Estimates, from a fitted model

# ML-estimated fundamental band gap [electronvolts]
La4Ti(SeO)4 = 0.51
EuB₀.₆Ga₂.₄O₆ = 3.4
Zn1.002Te0.9118As0.028Se0.0582 = 2.1
Ga0.15Sb1.85Te3 = 0.36
ScN0.85Sb0.15 = 0.78
Ta4Mn2O11 (C2/c) = 2.7
Cd3 Cl4 O2 Zn1 = 3.6
Hf₀.₁Ti₀.₉Se₂ = 0.08
Rb₀.₁₅Cs₁.₈₅ZnSn₃Se₈ = 2.1
LiGd0.8Ce0.2Se2 = 2.1
H1 La1 Se1 = 2.2
Ba1 Cu3 Ge1 S5 = 2.2
SnSiTe₂.₉₅S₀.₀₅ = 0.73
KGdSn₀.₇Ru₀.₃O₄ = 2.3
In1 O3 Sc1 = 4.1
Ca2 Ir1 S6 Sn1 (I4/m, tetragonal) = 1.3
Cu0.95Ag0.05Ge2P3 = 1.0
BaLa₀.₅Nd₀.₅AgSe₃ = 2.0
BaScCuSe1.2S1.8 = 1.9
Cs2 H4 Mn1 = 3.4
K3 Pd2 Rb7 Se7 = 1.5
Ir0.9Hf0.1S2 = 1.1
Cd1 Cs1 Dy3 S6 = 2.7
Al1 O6 Sb1 Zn2 = 4.2
Gd₀.₈Lu₀.₂ClO = 5.6
Ag1 O4 Sn1 Y1 = 3.0
Be2 Rh2 S7 Si1 (P-42₁m, tetragonal) = 1.7
Ag1 Al2 Rb1 Se4 = 2.5
CoSbSe = 0.41
Ge1 O3 Si1 = 4.4
Ag₀.₉₉Cu₀.₀₁YSe₁.₂S₀.₄Te₀.₄ (Fm-3m, cubic) = 1.6
Zn₀.₉₂Cd₀.₀₈Se = 2.5